ML-r2SCAN predicts that LuGdO3 (space group R-3) has a hole mass of 3.4 m_e.

ML-r2SCAN+rVV10, without spin-orbit coupling, averaged at 300 K, over all directions predicts that AlRb3I4 (space group Im-3m) has a mean hole mass of 1.45 mₑ.

ML-HSE06 with spin-orbit coupling where it matters, averaged at 300 K, over all directions predicts that CaSb2Te4 (space group Pmn21) has a mean hole mass in HSE06 of 0.40 mₑ.

ML-r2SCAN+rVV10 gives Cs2Sn3Cl8 (space group C2/m) a hole mass of 5.0 m_e.

ML-HSE06 with spin-orbit coupling where it matters, averaged at 300 K, over all directions gives Ni7Mg9H4O18 (space group Cc) (carriers: holes) a mean hole mass in HSE06 of 4.3 mₑ.

ML-r2SCAN predicts that CeSrN2 (space group P63/mmc) has a hole mass of 1.19 m_e.

ML-r2SCAN+rVV10 gives Cs2NbI5F (space group I4mm) a hole mass of 13.2 m_e.

ML-r2SCAN+rVV10 gives B8H8Cl3O8F (space group P21) a hole mass of 8.6 m_e.

ML-r2SCAN predicts that CeKF5 (space group Immm) has a hole mass of 5.4 m_e.

ML-r2SCAN+rVV10 gives Mg4BiC4SN5 (space group Cm) a hole mass of 1.19 m_e.

ML-HSE06 with spin-orbit coupling where it matters, averaged at 300 K, over all directions gives ordered AgAlSe0.5S1.5 (space group P-42m) a mean hole mass in HSE06 of 1.18 mₑ.

ML-r2SCAN+rVV10 predicts that Cs2ThIAt5 (space group I4mm) has a hole mass of 1.06 m_e.